Neural-network predictions for real and hypothetical materials (not calculations)

ML-DFT (r2SCAN) run on Mg3Ni6Ga2 [Im-3m] finished: vl = 5.59 km/s
ML-DFT (r2SCAN) run on Ti4MoPd3 [I4/mmm] finished: vl = 5.39 km/s
ML-DFT (r2SCAN) run on ThP3Si [I4mm] finished: vl = 5.22 km/s
ML-DFT (r2SCAN) run on PdPtGaAl2 [I4mm] finished: vl = 4.80 km/s
ML-r2SCAN+rVV10 run on AcLaZn2 [R3m] finished: vl = 3.12 km/s
ML-DFT (r2SCAN) run on Zr4Pd12Ag [Im-3m] finished: vl = 5.04 km/s
ML-DFT (r2SCAN) run on Co4NiAg3 [P4/mmm] finished: vl = 4.67 km/s
ML-DFT (r2SCAN) run on Bi3NiZn [Amm2] finished: vl = 2.83 km/s
ML-DFT (r2SCAN) run on Ti8AlC4 [I4/m] finished: vl = 7.80 km/s
ML-DFT (r2SCAN) run on ZrSnNi4 [F-43m] finished: vl = 5.49 km/s
ML-r2SCAN+rVV10 run on C11H11YNO7 [P-1] finished: vl = 4.22 km/s
ML-DFT (r2SCAN) run on La3Sn4 [P212121] finished: vl = 3.66 km/s
ML-DFT (r2SCAN) run on TmReHf4 [Pbam] finished: vl = 3.73 km/s
ML-DFT (r2SCAN) run on Ba2Pd3AgGa4 [P-4m2] finished: vl = 3.44 km/s
ML-DFT (r2SCAN) run on Ni6GeSb [P4/mmm] finished: vl = 5.73 km/s
ML-DFT (r2SCAN) run on NdPdGe [Pnma] finished: vl = 4.28 km/s